formula, symmetry, case, theory, remark, result
LaFeGe3 (100) surface, "I4mm, #107", -, ML-r2SCAN meta-GGA, -, work function 3.91 eV
"amorphous arsenic-antimony-tellurium-selenium (33 at.% As, 41 at.% Sb, 21 at.% Te and 5 at.% Se)", -, -, ML-r2SCAN+D3, a learned potential made the glass, per-atom formation energy 0.03 eV/atom
cubic K2Se(110) on orthorhombic CaZrO3(100), -, -, ML-r2SCAN+rVV10, this method failed a lab check, work of interfacial separation 0.76 J/m²
Ni2SiTe4 (311) surface, "C2/m, #12", -, ML-r2SCAN+rVV10, -, work function 4.86 eV
LiCeTe2, P1, (323) surface, ML-r2SCAN meta-GGA, -, r²SCAN ΔE_ads(F) -1.68 eV
RbGdS2, "R-3m, #166", -, ML-r2SCAN+rVV10, -, electron band mass 0.62 m0
Cu8Au, I4/mmm, -, ML-r2SCAN meta-GGA, -, bulk modulus K 163 GPa
amorphous Si59Mg18Na17Ga6 oxide, -, -, ML-r2SCAN+rVV10, a learned potential made the glass, energy of formation ΔEf -2.84 eV/atom
amorphous Al24.7Hf13.9O54.7N6.8, -, -, ML-r2SCAN+rVV10, a learned potential made the glass, modulus of elasticity 161 GPa
Co, Fm-3m, dilute W solute, ML-r2SCAN meta-GGA, -, solution energy relative to the elemental solute 0.47 eV
"amorphous arsenic-selenium-sulfur (36 at.% As, 10 at.% Se and 54 at.% S)", -, -, ML-r2SCAN with HSE06's shift, a learned potential made the glass; this method failed a lab check, predicted optical band gap Eg from the Tauc plot 1.99 eV
"B27-TiB(001)/orthorhombic KNbO3(100) Schottky contact, fit 2", -, -, ML-r2SCAN+rVV10 with HSE06 band edges, this method failed a lab check, electron barrier height -0.09 eV
TmCu3I3Cl3, "P-31m, #162", point defect H(i), "an ML model of the study of a defect (r2SCAN+rVV10, against HSE06's band edges)", further charges may be stable, "defect formation energy E_f (EF at midgap, most favorable chemical potentials) 1.25 eV"
Cs5Te3, "I4/m, #87", -, ML-r2SCAN+rVV10 and PBEsol+U, -, static dielectric constant κ 9.4
BeSiAs2, I-42d, (101) surface, ML-r2SCAN+rVV10, -, surface energy γ 1.27 J/m²
ZrSn2Se6, "Fddd, #70", point defect Ga(Sn), ML-HSE06 hybrid DFT, further charges may be stable, acceptor ionization energy (-1/0) 0.12 eV
Al3Sc(111) on B-ended NbB2(0001) (aluminium diboride structure), -, -, ML-r2SCAN+rVV10, this method failed a lab check, work of separation (WoS) 3.16 J/m²
CaAl2 on GaN(10-10), -, -, ML-r2SCAN with HSE06 band edges, this method failed a lab check, electron barrier height 0.81 eV
rhombohedral Ti5Al2C3(0001)/tetragonal Ba2ZnN2(110) Schottky contact, -, -, ML-r2SCAN+rVV10 with HSE06 band edges, this method failed a lab check, electron barrier height -0.02 eV
HfMo2, "P63/mmc, #194", -, ML-r2SCAN+rVV10, -, formation enthalpy -0.15 eV/atom
RaTiGe2O7, C2, -, ML-HSE06 hybrid DFT, -, predicted band-gap energy 4.75 eV
hexagonal Ru(10-11)/tetragonal K2PdCl4(100) Schottky contact, -, -, ML-r2SCAN+rVV10 with HSE06 band edges, this method failed a lab check, electron barrier height 0.68 eV
amorphous Hf13.6Zr9.8Al9.5La4.9O49.8N12.4, -, -, ML-r2SCAN+rVV10, a learned potential made the glass, energy of formation ΔEf -3.17 eV/atom
BiCu2SbS4, "Pmc21, #26", "Sb–Bi antisite pair, charge: 0", ML-r2SCAN+rVV10, -, formation energy of a close antisite pair 0.20 eV
Ca2MgO3, "P-3m1, #164", point defect F(O), ML-r2SCAN with HSE06 band edges, further charges may be stable, (0/+1) thermodynamic transition level above the valence band edge 5.64 eV
Ba2ZrS4 (001) surface, "I4/mmm, #139", -, ML-r2SCAN+rVV10, -, E_vac − E_VBM 4.68 eV
Hf11VP12, "R32, #155", -, ML-DFT-LDA, -, formation enthalpy -1.30 eV/atom
Cu2SiTe3, "Cmc21, #36", temp. 300 K, ML-r2SCAN meta-GGA, -, lattice thermal conductivity κ_pure of isotopically pure material 7.1 W/m-K
PbTi(IrO3)2 (10-11) surface, "R-3, #148", -, ML-r2SCAN+rVV10, -, E_vac − E_VBM 4.47 eV
SbGeTe3, P-31m, (0001) surface, ML-r2SCAN meta-GGA, -, surface energy γ 0.04 J/m²
amorphous Ge33Ga12S23Te32, -, -, ML-r2SCAN meta-GGA, a learned potential made the glass, static dielectric constant ε0 20.8
RbTlHg2S4, "I-42m, #121", -, ML-r2SCAN+rVV10, -, electron band mass 0.183 m0